Output of a DFT surrogate for real and hypothetical materials

Crystal, Space group, Method, Bulk modulus [GPa]
monoclinic CoTi₅, C2/m, ML-r²SCAN, 119